Learned estimates of DFT results for known or invented materials (not calculations):

At the ML-r2SCAN level, Ba3C12Mg in No. 123 shows a lowest plasma frequency of 1.70 eV.

According to ML-r2SCAN, Ba2Al6Sn3 in P-62m has an interband ε2 (0.75 eV) of 36.7.

At the ML-HSE06 + SOC level, the junction between Mg0.6875Cd0.3125S and Zn0.75Cd0.25S0.625Se0.375, pseudomorphic on GaAs(110) shows an estimated second layer's gap of 2.37 eV.

At the ML-DD-r2SCANH with spin-orbit coupling level, InBi3O6 in No. 72 shows an excess of the least direct gap over the band gap by DD-r2SCANH of 0.110 eV.

According to ML-HSE06, Ba3InSe4I in No. 140 has a refractive index of 2.30.

According to ML-r2SCAN+rVV10, tetragonal TaAs(001)/tetragonal TiAl3(101) has a shortest distance across of 2.59 Å.

According to ML-r2SCAN shifted to the HSE06 gap, Pu4Fe3Rh6O22 in Pmc21 has an estimated onset above band gap of 0.044 eV.

According to ML-r2SCAN, LiHgPb2 in Pmma has a transverse sound speed of 0.977 km/s.

At the ML-r2SCAN level, RbTaO3 in No. 57 (calculated at 300 K) shows a lattice thermal conductivity in 100 nm grains of 2.04 W/(m K).

At the ML-r2SCAN level, Ni2AgSn4 in No. 166 shows an elastic constant (C13) of 58 GPa.

According to ML-r2SCAN+U, Al4SiNi3WO14 in No. 148 has a bulk over shear modulus of 1.88.

According to ML-r2SCAN+U, NiV2O6 in No. 15 has an elastic constant (C13) of 49 GPa.